Estimated by a model fitted to DFT

At the estimated r2SCAN+rVV10 level, a cubic CoAl(100)/tetragonal BaNb4O6(001) stack shows an ideal work of separation (W_sep) of 2.5 J m-2. At the estimated r2SCAN+rVV10 level, a tetragonal Ba3TiS5(001)/cubic LaP(100) stack shows an ideal work of separation (W_sep) of 0.6 J m-2.